ML estimates for real and hypothetical materials (not calculations).

Q: What does ML-r2SCAN meta-GGA give for Ti3Pt on an amorphous ZrO2 substrate, interfacial oxygen 2 nm⁻² (remark: a learned potential made the glass)?
A: The unrelaxed work of separation is 4.32 J m⁻².

Task: estimate the ML-r2SCAN meta-GGA result for potassium protactinium strontium phosphide (KPa2SrP4) (space group R-3m).
Answer: bulk modulus B_0 59 GPa